Approximate values: calculated results with some random noise added.

According to approximate r2SCAN, the diffusion activation energy for diffusion of the Sn$_{\mathrm{Rh}}$-V$_{\mathrm{Rh}}$ complex in Rh equals 3.92 eV.
Going by approximate r2SCAN, the diffusion activation energy for Ge migration by the vacancy mechanism in Rh (Fm-3m, fcc, on Rh's site, paired with a vacancy of Rh) should be about 3.17 eV.
For Re migration by the vacancy mechanism in Nb (Im-3m, bcc, on Nb's site, paired with a vacancy of Nb), the diffusion activation energy expected from approximate r2SCAN is about 4.61 eV.
What does approximate r2SCAN give for the diffusion activation energy of diffusion of the Re$_{\mathrm{Ru}}$-V$_{\mathrm{Ru}}$ complex in Ru? about 5.36 eV.
Applied to diffusion of the In$_{\mathrm{Ru}}$-V$_{\mathrm{Ru}}$ complex in Ru, approximate r2SCAN gives the diffusion activation energy as about 4.81 eV.
The approximate r2SCAN diffusion activation energy for Mn migration by the vacancy mechanism in Al (Fm-3m, fcc, on Al's site, paired with a vacancy of Al) is about 2.06 eV.
Within approximate r2SCAN, the diffusion activation energy for diffusion of the In$_{\mathrm{Rh}}$-V$_{\mathrm{Rh}}$ complex in Rh comes to about 3.5 eV.
Note on Ru migration by the vacancy mechanism in Rh (Fm-3m, fcc, on Rh's site, paired with a vacancy of Rh): diffusion activation energy with approximate r2SCAN is 3.9 eV.
Entry for diffusion of the Mo$_{\mathrm{Al}}$-V$_{\mathrm{Al}}$ complex in Al: approximate r2SCAN diffusion activation energy = about 3.0 eV.
Our approximate r2SCAN estimate of the diffusion activation energy for diffusion of the Zr$_{\mathrm{Ag}}$-V$_{\mathrm{Ag}}$ complex in Ag is about 1.2 eV.
This section concerns diffusion of the Mg$_{\mathrm{Ti}}$-V$_{\mathrm{Ti}}$ complex in hcp Ti, whose diffusion activation energy in approximate r2SCAN is about 2.94 eV.
Modelling diffusion of the Co$_{\mathrm{Rh}}$-V$_{\mathrm{Rh}}$ complex in Rh with approximate r2SCAN, one finds that the diffusion activation energy is about 3.17 eV.
Question: For diffusion of the Ge$_{\mathrm{Al}}$-V$_{\mathrm{Al}}$ complex in Al, what is the diffusion activation energy in approximate r2SCAN? Answer: 1.33 eV.
With exchange and correlation described by approximate r2SCAN, the diffusion activation energy for diffusion of the Zn$_{\mathrm{Cu}}$-V$_{\mathrm{Cu}}$ complex in Cu is 2.1 eV.
We consider diffusion of the Si$_{\mathrm{Cu}}$-V$_{\mathrm{Cu}}$ complex in Cu, for which the approximate r2SCAN diffusion activation energy is 1.39 eV.
Within approximate r2SCAN, the diffusion activation energy for diffusion of the In$_{\mathrm{Ag}}$-V$_{\mathrm{Ag}}$ complex in Ag comes to 1.4 eV.
The value we adopt for the approximate r2SCAN diffusion activation energy of diffusion of the Cr$_{\mathrm{Ta}}$-V$_{\mathrm{Ta}}$ complex in bcc Ta is 4.32 eV.
The diffusion activation energy obtained with approximate r2SCAN for diffusion of the Ag$_{\mathrm{Ir}}$-V$_{\mathrm{Ir}}$ complex in Ir is 4.05 eV.
